RaLa2O4 in No. 63 by ML-HSE06 -> below-gap reflectance 0.107